Rough figures, taken from calculations and perturbed at random

When F on O's site next to a vacancy of O in HfO2 (Pca21) is calculated with approximate HSE06, the pairing energy ((F(O)-v(O))• from F(O)• + v(O)×, energy released on pairing) is 0.06 eV.
When a Mg dopant on a Ga site paired with a Ge dopant on a Ga site in wurtzite GaN (#186) is calculated with approximate HSE06, the pairing energy (EF = Ev + Eg/2, energy released on pairing) is 0.12 eV.
When interstitial C paired with antisite C on the Si sublattice in 4H-SiC (#186) is calculated with approximate HSE06, the pairing energy (neutral defects, energy released on pairing) is 3.63 eV.
We ran approximate HSE06 on a Sc dopant on a Hf site paired with a Sc dopant on a Hf site in ordered Hf₀.₅Zr₀.₅O₂ (#7) (an ordered alloy) and found that its pairing energy (neutral defects, energy released on pairing) is 1.07 eV.
When a H interstitial paired with a Zn dopant on an Al site in corundum (Al₂O₃) is calculated with approximate HSE06, the pairing energy (neutral defects, energy released on pairing) is 6.41 eV.
We ran approximate HSE06 on a Pt substitutional paired with a Ge substitutional in diamond cubic Si and found that its pairing energy ((Ge(Si)-Pt(Si))′ from Ge(Si)× + Pt(Si)′, energy released on pairing) is -0.03 eV.
We ran approximate HSE06 on Hf on Zr's site next to N on O's site in monoclinic ZrO2 (P21/c) and found that its pairing energy (n-type limit, EF = Ec, energy released on pairing) is -0.39 eV.